Estimates, from a fitted model

PdNb2S6 is described by an ML-estimated total thermal conductivity of 16.2 W/(m K).
Y0.98Sb0.02CuTe2 is described by an ML-estimated fundamental band gap of 0.75 eV.